Estimates, from a fitted model

For each compound: ML-estimated Debye characteristic temperature [kelvin]; ML-estimated enthalpy of formation ΔH_f [eV per atom]; ML-estimated shear modulus [GPa]
YbSi3Rh | 335 -0.73 52
Y2SeS6 | 285 -1.47 27
RhScSi | 429 -1.14 80
SnFe4CrO4 | 376 -1.25 51
cubic Ta2.22Al1.78 (Pm-3n) | 374 -0.32 110
TaFe1.9Ni0.1 | 403 -0.17 100
PtPdCe | 203 -0.97 43
AgEu3Te2S4 | 200 -1.55 22
Cl5SiB2 | 179 -0.99 4.9
MgLi2SrP2O8 | 581 -2.98 54
Rh0.56Ru0.44 | 501 -0.01 160
Yb0.99Lu0.01AgCu4 | 276 -0.19 40
Te2Pd0.8Au0.2 | 205 -0.26 26
AlGa2Ti5 | 442 -0.42 65
Pd2InLu | 231 -0.86 39
tetragonal Ni2PrB2N (I4/mmm) | 464 -0.72 80
LuIr4Si4 | 325 -0.88 90
Ba0.85Ca0.15O | 304 -2.92 39
HfZnZr | 279 -0.25 51
DyKTe2 | 186 -1.58 19
ZrSb | 300 -0.90 54
Cd2CsAs2 | 184 -0.41 18
monoclinic Ag3SmV2O8 (P2_1/m) | 279 -2.02 25
MnNa2S3 | 285 -1.05 18